{"formula": "Pnma YF3(010) on P31c Ge3N4(10-10)", "xc": "ML-r²SCAN+rVV10 with HSE06 band edges", "barrier height for holes going from YF3 to Ge3N4 [eV]": -4.55}